Surrogate-model predictions for materials that may not exist (not calculations).

compound; space group; method; remark; result
As in Ir at 850 K; -; ML-r2SCAN meta-GGA; -; GB segregation free energy -1.08 eV
VPt2 on GaP(001); -; ML-r2SCAN meta-GGA; -; specific interfacial energy 0.82 J m⁻²
film of crystalline IrTa on amorphous HfO2; -; ML-r2SCAN meta-GGA; "a learned potential made the glass; this method failed a lab check"; effective work function of the metal on the dielectric 4.16 eV
PtZn4Au3Y2; P-4m2; ML-r2SCAN meta-GGA; -; bulk elastic modulus 109 GPa